About these data: all values are estimated by a machine-learned model of the named method and are neither calculated nor measured. Some random noise has been added.

In this work, the complex binding energy for neutral defects (positive means attraction) for Ta_Ge–F_Si in zinc blende SiGe (compositionally ordered alloy) at the ML-DFT-HSE06 level is 2.27 eV.
Density functional theory with ML-DFT-HSE06 puts the binding energy for neutral defects (isolated defects minus complex) for a B-for-Ge substitution adjacent to a Bi-for-Si substitution (B_Ge–Bi_Si) in zinc-blende SiGe (an ordered alloy) at about 1.3 eV.
The ML-DFT-HSE06 prediction for the binding energy Eb (neutral defects, energy released on pairing) of the Al–S complex (AlSi–SSi) in zinc-blende SiGe (an ordered alloy) is 1.4 eV.
Using ML-DFT-HSE06, we find that the binding energy (positive if they attract) (between neutral defects) for a W–N defect pair (Wᵢ–Nᵢ) in Ge is about 2.4 eV.
In the ML-DFT-HSE06 description of a vacancy whose nearest neighbours include four Sb in silicon-I with interstitial Ta attached, the trapping energy (energy released when the neutral cluster binds one more neutral interstitial) is 1.46 eV.
Within ML-DFT-HSE06, the association energy (neutral pair from neutral constituents, positive = bound) for Sc$_{Si}$-Fe$_{i}$ in silicon-I comes to about 1.6 eV.
Estimated incremental interstitial binding energy for an extra Mn atom between lattice sites attached to the Si4V cluster in α-Ge (remark: all defects neutral) (ML-DFT-HSE06): about 4.5 eV.
ML-DFT-HSE06 puts the Eb (neutral pair from neutral constituents, positive means attraction) for P(Ge)–Pt(Si) in zinc-blende Si0.5Ge0.5 (ordered alloy structure) at about 1.4 eV.
With ML-DFT-HSE06, the Eb for neutral pair from neutral constituents (> 0 is attractive) for a sodium–sulfur defect pair (Na(Si)–S(i)) in Si is 3.6 eV.
Within the ML-DFT-HSE06 approximation, the binding energy (positive if they attract) (between neutral defects) for a manganese-for-silicon substitution neighboring an aluminum-for-silicon substitution in zinc-blende GeSi (long-range-ordered alloy) takes the value about 0.63 eV.
This section concerns the defect in Si made by adding H at an interstitial site to a monovacancy with two P substituted in its first shell, whose incremental binding energy (separate cluster and interstitial minus the combined complex, all neutral) in ML-DFT-HSE06 is 2.9 eV.
The ML-DFT-HSE06 data give the association energy (energy cost of separating the pair) for neutral pair from neutral constituents for Re on Si's site next to interstitial Au in diamond cubic Si (Fd-3m) as 1.3 eV.
As for a nitrogen substitutional on germanium next to a fluorine substitutional on silicon in zincblende Si₀.₅Ge₀.₅ (alloy in an ordered configuration), the complex binding energy (energy cost of separating the pair) for neutral defects with ML-DFT-HSE06 comes out at 2.5 eV.
ML-DFT-HSE06 | a ruthenium–zinc defect pair (Ru_Ge–Zn_i) in diamond-cubic germanium (Fd-3m, #227) | binding energy Eb (positive means attraction) for neutral defects | 2.0 eV
Our ML-DFT-HSE06 estimate of the E_bind (> 0 is attractive) for neutral pair from neutral constituents for the Pt–W complex (Pt(Si)–W(Ge)) in zinc-blende Si0.5Ge0.5 (F-43m, cubic, long-range-ordered alloy) is 0.8 eV.
At the ML-DFT-HSE06 level, the binding energy (positive if they attract) (between neutral defects) for a nitrogen–yttrium defect pair (N_i–Y_Si) in zinc-blende GeSi (ordered alloy) is about 2.2 eV.
At the ML-DFT-HSE06 level, the interstitial binding energy (relative to the existing neutral cluster and a distant neutral interstitial, positive if bound) for a single Ni interstitial added to the dopant-decorated vacancy As2V in α-Ge is 3.1 eV.
In the ML-DFT-HSE06 description of a defect pair of Fe at the Si position and the Cr interstitial (Fe_{Si}–Crᵢ) in zinc blende SiGe (F4̄3m, atomically ordered alloy), the binding energy (positive if they attract) (between neutral defects) is 1.8 eV.
